Machine-learning estimates, not calculations

Within estimated r2SCAN+rVV10, a P6$_{3}$/mmc V$_{2}$AlC (10$\bar{1}$0)/I4/mcm Hf$_{2}$Si (101) stack is found to have a work per unit area to separate the interface into two free surfaces of 2.55 J m⁻².
Fm-3m CaS(100) on I4mm Pb2ZrTiO6(100) [perovskite (110)] was studied in estimated r2SCAN+rVV10, where its work per unit area to separate the interface into two free surfaces equals 0.94 J m⁻².
a P6$_{3}$/mmc PtSb (10$\bar{1}$0)/P6$_{3}$/mmc MoTe$_{2}$ (0001) stack was studied in estimated r2SCAN+rVV10 (remark: this method failed a lab check: work of separation), where its work per unit area to separate the interface into two free surfaces equals 0.35 J m⁻².
P63/mmc Sr(0001) on P63/mmc Tb(10-10) was studied in estimated r2SCAN+rVV10, where its work per unit area to separate the interface into two free surfaces equals 1.16 J m⁻².
Within estimated r2SCAN+rVV10, a Pm$\bar{3}$m HfIr$_{3}$ (111)/P$\bar{3}$m1 Ba$_{5}$Ta$_{4}$O$_{15}$ (0001) stack (remark: this method failed a lab check: work of separation) is found to have a work per unit area to separate the interface into two free surfaces of 1.29 J m⁻².
Im-3m Ra(110) on P63/mmc ZrNi3(10-11) was studied in estimated r2SCAN+rVV10, where its work per unit area to separate the interface into two free surfaces equals 2.08 J m⁻².
a R$\bar{3}$m Y$_{2}$C (10$\bar{1}$4)/I4/mcm Mo$_{5}$Ge$_{3}$ (110) stack was studied in estimated r2SCAN+rVV10, where its work per unit area to separate the interface into two free surfaces equals 2.63 J m⁻².
Within estimated r2SCAN+rVV10, a Pm$\bar{3}$m Ni$_{3}$Ge (110)/P$\bar{3}$m1 PtS$_{2}$ (0001) stack (remark: this method failed a lab check: work of separation) is found to have a work per unit area to separate the interface into two free surfaces of 2.18 J m⁻².
Within estimated r2SCAN+rVV10, a Fm$\bar{3}$m SnTe (110)/P4$_{2}$/mnm FeGa$_{3}$ (001) stack is found to have a work per unit area to separate the interface into two free surfaces of 1.19 J m⁻².
P-31m Ta2N(0001) on Fd-3m Fe3O4(111) was studied in estimated r2SCAN+rVV10, where its work per unit area to separate the interface into two free surfaces equals 4.11 J m⁻².
ZrO2-terminated BaZrO$_{3}$ (001) covered by CuPd (110) was studied in estimated r2SCAN+rVV10 (remark: this method failed a lab check: a work of adhesion's change between two substrates), where its reversible work per unit area to separate the interface into two free surfaces equals 1.35 J m⁻².
a P4/mmm TiAlN$_{2}$ (001) [rock salt (100)]/I4/mmm Gd$_{2}$BiO$_{2}$ (001) stack was studied in estimated r2SCAN+rVV10, where its work per unit area to separate the interface into two free surfaces equals 1.99 J m⁻².
Al-terminated Ti$_{2}$AlN (0001) covered by Al (111) was studied in estimated r2SCAN+rVV10 (remark: this method has passed no lab check, and failed one on pairs that react), where its reversible work per unit area to separate the interface into two free surfaces equals 2.13 J m⁻².
a Pm$\bar{3}$m Pd$_{3}$Sn (100)/P6$_{4}$22 TaSi$_{2}$ (0001) stack was studied in estimated r2SCAN+rVV10, where its work per unit area to separate the interface into two free surfaces equals 4.25 J m⁻².
a Pca2$_{1}$ ZrO$_{2}$ (110)/R$\bar{3}$m RbSmO$_{2}$ (10$\bar{1}$4) stack was studied in estimated r2SCAN+rVV10, where its work per unit area to separate the interface into two free surfaces equals 1.66 J m⁻².
a Pm$\bar{3}$m Ca$_{3}$SnO (110)/P2$_{1}$/c LaVO$_{4}$ (010) stack was studied in estimated r2SCAN+rVV10, where its work per unit area to separate the interface into two free surfaces equals 1.09 J m⁻².
a Cmcm ZrTe$_{5}$ (021)/Pnnm CuSe$_{2}$ (001) stack was studied in estimated r2SCAN+rVV10, where its work per unit area to separate the interface into two free surfaces equals 0.27 J m⁻².
YTaO$_{4}$ (010) covered by Rh (001) was studied in estimated r2SCAN+rVV10 (remark: this method failed a lab check: a work of adhesion's change between two substrates), where its reversible work per unit area to separate the interface into two free surfaces equals 1.15 J m⁻².
Within estimated r2SCAN+rVV10, I4/mcm Hf2Si(001) on Pnma LaAsTe(101) (remark: this method failed a lab check: work of separation) is found to have a work per unit area to separate the interface into two free surfaces of 1.89 J m⁻².
an I4$_{1}$/amd YSi$_{2}$ (001)/Pm$\bar{3}$m YPt$_{3}$ (110) stack was studied in estimated r2SCAN+rVV10, where its work per unit area to separate the interface into two free surfaces equals 4.49 J m⁻².
Within estimated r2SCAN+rVV10, an I4$_{1}$md TaP (103)/P2/c InNbO$_{4}$ (110) stack (remark: this method failed a lab check: work of separation) is found to have a work per unit area to separate the interface into two free surfaces of 1.09 J m⁻².
a Pnma Sr$_{2}$Si (001)/P2/c GdTaO$_{4}$ (001) stack was studied in estimated r2SCAN+rVV10, where its work per unit area to separate the interface into two free surfaces equals 0.93 J m⁻².
Within estimated r2SCAN+rVV10, Pm-3m CuAu3(110) on Fm-3m Ca(111) is found to have a work per unit area to separate the interface into two free surfaces of 2.85 J m⁻².
I4/m Nb5Se4(100) on P4/mcc NbTe4(100) was studied in estimated r2SCAN+rVV10, where its work per unit area to separate the interface into two free surfaces equals 0.44 J m⁻².
a P4$_{2}$/n Zr$_{3}$Ge (100)/R$\bar{3}$ La$_{4}$Ti$_{3}$O$_{12}$ (10$\bar{1}$4) stack was studied in estimated r2SCAN+rVV10 (remark: this method failed a lab check: work of separation), where its work per unit area to separate the interface into two free surfaces equals 2.27 J m⁻².
Pnma Ni3B(001) on Fm-3m La(100) was studied in estimated r2SCAN+rVV10, where its work per unit area to separate the interface into two free surfaces equals 3.75 J m⁻².
Within estimated r2SCAN+rVV10, Cd(0001) on WO2(111) (tugarinovite structure) (remark: this method has passed no lab check, and failed one on pairs that react) is found to have a reversible work per unit area to separate the interface into two free surfaces of 1.04 J m⁻².
a Fddd TiGe$_{2}$ (001)/R$\bar{3}$m Ba$_{3}$As$_{2}$O$_{8}$ (0001) stack was studied in estimated r2SCAN+rVV10 (remark: this method failed a lab check: work of separation), where its work per unit area to separate the interface into two free surfaces equals 0.48 J m⁻².
Within estimated r2SCAN+rVV10, corundum-structured In$_{2}$O$_{3}$ (0001) covered by Ce (111) (remark: this method failed a lab check: a work of adhesion's change between two substrates) is found to have a reversible work per unit area to separate the interface into two free surfaces of 2.99 J m⁻².
Within estimated r2SCAN+rVV10, a Pnma YScO$_{3}$ (100)/P$\bar{4}$m2 AlGaAs$_{2}$ (112) [zincblende (110)] stack is found to have a work per unit area to separate the interface into two free surfaces of 1.63 J m⁻².
Within estimated r2SCAN+rVV10, a P$\bar{3}$m1 TiTe$_{2}$ (0001)/Fm$\bar{3}$m Al (100) stack is found to have a work per unit area to separate the interface into two free surfaces of 0.58 J m⁻².
Within estimated r2SCAN+rVV10, the cubic Cs2PtCl6(110)/monoclinic Cu2SiS3(010) interface is found to have a work per unit area to separate the interface into two free surfaces of 0.35 J m⁻².